Approximate values: calculated results with some random noise added.

For Si on Hf's site next to Y on Hf's site in HfSiO4 (I41/amd), the complex binding energy (energy released on pairing) for Si_Hf⁺ + Y_Hf⁻ -> (Si_Hf-Y_Hf)⁰ expected from approximate hybrid DFT (HSE06) is about 0.8 eV.
For a Si–vacancy defect pair (Si_In–V_P) in InP, the approximate DFT (r2SCAN) complex binding energy (energy released on pairing) for Si_In⁺ + V_P⁺ -> (Si_In-V_P)²⁺ is about -0.7 eV.
Property: φ_Bp; system: ErAs on AlN(10-10) (remark: this method failed its lab check; 4f levels left out); approximate r2SCAN with HSE06 band edges value: 2.82 eV.
Approximate r2SCAN (Ansatz, unrelaxed, k points: 2, spin orbit: False) | the Sn-for-Si substitution at plane 4, site 1 (4-fold coordinated by Si) in a-Ti0.50Si0.50-on-Si contact sample 14 | segregation energy E_seg from the bulk | -0.3 eV
We report the approximate DFT (r2SCAN) activation energy of diffusion for Mg migration by the vacancy mechanism in Al (Fm-3m, fcc, on Al's site, paired with a vacancy of Al) as 1.5 eV.
For vacancy-mediated Cl diffusion on the O sublattice in rutile TiO2 (P42/mnm, triply positive), we find the approximate DFT (r2SCAN) max. E_TS over solute jumps to be about 0.91 eV.
For a zinc telluride (110) [F-43m]/zirconia (110) [Fm-3m] junction, approximate r2SCAN+rVV10 with HSE06 band edges gives the CBO (ZnTe relative to ZrO2) as -0.48 eV.
The approximate DFT (r2SCAN) prediction for the energy of the lowest-lying structure found with net charge +1 and pair distance 4.31 Å, referenced to the closest pair of a Ga–vacancy defect pair (Ga_Zr–V_O) in monoclinic ZrO2 (P21/c) is 0.72 eV.
The table lists the approximate hybrid DFT (HSE06) complex binding energy (energy released on pairing) for Fermi energy at mid-gap for a N–S defect pair (N_O–S_O) in α-quartz SiO2 (P3221) as 0.34 eV.
What does approximate hybrid DFT (HSE06) give for the migration energy barrier along the [0 1 0] direction of vacancy-mediated C diffusion on the O sublattice in monoclinic ZrO2 (P21/c, net charge 0)? about 2.2 eV.
When H migration by the interstitial mechanism in SiGe (F-43m, ordered zinc-blende, charge -1) is treated with approximate DFT (r2SCAN), the 3D migration barrier is 0.52 eV.
Note on carbon substituted for germanium or silicon at the interface of Si0.75Ge0.25 grown on Si(110) (areal density 1.19 × 10¹⁴ cm⁻²) (remark: the alloy is an ordered stand-in): energy on the substitutional site in the first atomic layer of Si relative to the main interface site with approximate DFT (r2SCAN) is 0.03 eV.
The entry for the P-for-Si substitution at plane 3, site 1 (4-fold coordinated by Si) in a-Pt0.50Si0.50-on-Si contact sample 2 records the approximate HSE06 with spin–orbit coupling electron SBH shift as about -0.74 eV.
Property: free energy of grain boundary segregation; system: titanium containing dissolved oxygen at 700 kelvin; approximate DFT (r2SCAN) value: about -0.3 eV.
